Within ML-DFT (r2SCAN), Li3Y2AlN4 [P-3m1] (at 300 K) is found to have an isotopically pure lattice thermal conductivity of 8.6 W/(m K).